Estimates, from a fitted model

Columns: ML-estimated compression modulus [GPa]; ML-estimated melting point [K]; ML-estimated formation enthalpy [eV/at.]; ML-estimated atomic volume Ω [Å³]
cubic perovskite KCaF$_{3}$ = 50, 1412, -3.73, 16.84
Sb0.539Ta0.6Fe2.4Te4 = 48.6, 1267, -0.26, 22.9
Ta$_{0.07}$W$_{0.93}$B = 362, 2987, -0.40, 10.35
H12 Hf1 Te2 = 11.8, 416, 0.02, 13.68
As1 Lu1 Se4 = 38.6, 1090, -0.84, 25.7
Co1 Fe1 O3 = 223, 1670, -1.52, 9.50